Compound, Functional, Remark, Interface separation energy [J m-2]
Bi(0001) on SnO2(110) (rutile structure), ML-r2SCAN+rVV10, this method failed a lab check, 0.71
Zr-terminated Zr2SnC(0001) (211 MAX structure)/Sb(0001) interface, ML-r2SCAN+rVV10, this method failed a lab check, 2.11
NiSi2(110) (fluorite structure)/Pb(111) interface, ML-r2SCAN+rVV10, this method failed a lab check, 1.15
SnO2(101) (rutile structure)/NiAl(110) interface, ML-r2SCAN+rVV10, this method failed a lab check, 2.32
RuAl(110) on Ta-ended TaN(10−11) (tungsten carbide structure), ML-r2SCAN+rVV10, this method failed a lab check, 4.44
KTaO3(110) (cubic perovskite structure)/Fe(110) interface, ML-r2SCAN+rVV10, this method failed a lab check, 1.56
MgF2(101) (rutile structure)/Mg(0001) interface, ML-r2SCAN+rVV10, this method failed a lab check, 0.50
Ta2O5(110) (B-type pentoxide structure)/NiAl(110) interface, ML-r2SCAN+rVV10, this method failed a lab check, 1.03